Properties predicted by machine learning for possibly hypothetical materials

ML-r²SCAN+U predicts that the (201) surface of monoclinic SrRuO3(O2) (#12) has a valence band maximum below the vacuum level of 6.68 eV.

ML-r2SCAN predicts that monoclinic TiOCl3(10-1) surface (#4) has a valence band maximum below the vacuum level of 8.23 eV.

ML-r2SCAN predicts that the (011) surface of Tl3BS3 (P21/m) has a valence band maximum below the vacuum level of 4.87 eV.

ML-r²SCAN+rVV10 predicts that monoclinic Ca5Si2N6(11-2) surface (#15) has a valence band maximum below the vacuum level of 2.97 eV.

ML-r2SCAN predicts that orthorhombic CsRb2VSe3S(110) surface (#36) has a valence band maximum below the vacuum level of 4.42 eV.

ML-r2SCAN gives the (02-3) surface of RbY(SeO3)Cl2 (P-1) a valence band maximum below the vacuum level of 6.99 eV.

ML-r2SCAN predicts that triclinic Li2CeLu2As2C3N6(111) surface (#1) has a valence band maximum below the vacuum level of 4.38 eV.

ML-r²SCAN+rVV10 gives orthorhombic Cs3NbSe4(010) surface (#62) a valence band maximum below the vacuum level of 4.14 eV.